Surrogate-model predictions

compound	theory	remark	work of separation [J/m²]
lead(001)/dimolybdenum nitride (100) stack	ML-r2SCAN+rVV10	this method has passed no lab check, and failed one on pairs that react	1.65
I4/mcm Hf2Ge(101) covered by Pnma nickel germanide (001)	ML-r2SCAN+rVV10	-	3.13
I41/a calcium molybdate (001) covered by Pm-3m TbMg(110)	ML-r2SCAN+rVV10	this method failed a lab check: work of separation	2.03
CuAu(101) on B-ended ScB2(0001) (aluminium diboride structure)	ML-r2SCAN+rVV10	this method has passed no lab check, and failed one on pairs that react	3.4
Cmcm SrSn(010) on I-4 Ni3P(101)	ML-r2SCAN+rVV10	-	1.97
W(110) on SrMoO4(001) (scheelite structure)	ML-r2SCAN+rVV10	this method failed a lab check: a work of adhesion's change between two substrates	1.63
F-43m ZnS(100) on R-3 MnTiO3(01-12)	ML-r2SCAN+rVV10	-	1.27
Fm-3m rhodium(110) covered by Fddd titanium disilicide (111)	ML-r2SCAN+rVV10	-	5.23
Pm-3m cobalt aluminide (100) covered by R-3m diyttrium carbide (10-14)	ML-r2SCAN+rVV10	-	3.67
P6322 nickel nitride (10-11) covered by Fm-3m iridium(111)	ML-r2SCAN+rVV10	-	4.54
Pm-3m TbMg(110) on Pnma GeSe(001)	ML-r2SCAN+rVV10	this method failed a lab check: work of separation	1.96
Pm-3m LaPb3(100) covered by P21/c Pd7Se2(001)	ML-r2SCAN+rVV10	-	2.41
Fe(110) on PtSi(111) (MnP structure)	ML-r2SCAN+rVV10	this method has passed no lab check, and failed one on pairs that react	3.5
Cmcm Pd3S(001) on I4/mmm Na2HgO2(110)	ML-r2SCAN+rVV10	this method failed a lab check: work of separation	1.07
Pmmn Cu3Al(100) on F-43m BN(111)B	ML-r2SCAN+rVV10	this method failed a lab check: work of separation	2.02
Pa-3 zinc diselenide (110) covered by P6/mmm hafnium diboride (10-11)	ML-r2SCAN+rVV10	this method failed a lab check: work of separation	2.11